Machine-learning estimates, not calculations

Q: What does estimated r2SCAN+rVV10 give for P4132 Mo3Al2C(110) on R-3m Pt2Te3(0001)?
A: The separation work is 1.5 J/m2.

Task: estimate the estimated r2SCAN+rVV10 result for orthorhombic ZrPtGe(101) deposited on fcc Al(100).
Answer: separation work 3 J/m2

Task: estimate the estimated r2SCAN+rVV10 result for hexagonal Nb₅N₆(10-10) deposited on CaCu5-type ThIr₅(10-10).
Answer: separation work 3.63 J/m2

Q: What does estimated r2SCAN+rVV10 give for monoclinic Pt₃Si(110) deposited on hexagonal LiPd(10-11)?
A: The separation work is 3.02 J/m2.

Task: estimate the estimated r2SCAN+rVV10 result for rhombohedral Ni₃C(01-12) deposited on CsCl-type LiTl(110).
Answer: separation work 2.56 J/m2

Task: estimate the estimated r2SCAN+rVV10 result for F-43m LiAlGe(110) on Pbcn Rh2S3(010).
Answer: separation work 1.9 J/m2

Q: What does estimated r2SCAN+rVV10 give for spinel ZnRh₂O₄(110) deposited on cubic PbS(110)?
A: The separation work is 2.21 J/m2.

Q: What does estimated r2SCAN+rVV10 give for mullite-type Bi₂Al₄O₉(010) deposited on trigonal SrMg₂Sb₂(10-11)?
A: The separation work is 0.63 J/m2.